formula  space group  system  theory  formation energy E_f [eV]
AgCs2SbTe4  I-42m  neutral Cs vacancy, Cs-rich  ML-r²SCAN+rVV10  3.31
τ7-Fe2Al3Si3  -  neutral Fe vacancy, Fe-rich  ML-r²SCAN  2.15
C2H10Ce2F10Mn2  C2/c  neutral F vacancy, F-rich  ML-r²SCAN+rVV10  4.76
Ta3In7  Im-3m  neutral Ta vacancy, Ta-rich  ML-r²SCAN  0.89
C8H18Cl3FeN2O6  C2  neutral O vacancy, O-rich  ML-r²SCAN+U  2.90
BaSiO3  P-1  neutral Ba vacancy, Ba-rich  ML-r²SCAN  10.58
Rb2MgSnTe4  I-42m  neutral Te vacancy, Te-rich  ML-r²SCAN+rVV10  1.64
Pd5AgP  P4/mmm  neutral Pd vacancy, Pd-rich  ML-r²SCAN  1.07
Ti  P63/mmc  neutral lattice vacancy, Ti-rich  ML-r²SCAN  2.32
La2Rh3  Cmce  neutral Rh vacancy, Rh-rich  ML-r²SCAN  1.01
Y6In3O  Cmc21  neutral O vacancy, O-rich  ML-r²SCAN  6.25
Hf2LiN  Cmcm  neutral N vacancy, N-rich  ML-GGA-PBEsol  4.39